Estimates, from a fitted model

# ML-estimated Poisson ratio; ML-estimated shear modulus [GPa]; ML-estimated total thermal conductivity [W m⁻¹ K⁻¹]; ML-estimated volume per atom [Å³/atom]
B<sub>6</sub>Sn: 0.25 80 41.0 10.12